Estimates from a network trained on simulations for possibly hypothetical materials (not calculations):

With ML-r2SCAN+SOC, we obtain for Bi₆Sb₆S₁₇ (space group No. 18) a magnitude of the conduction-band spin splitting of 31 meV.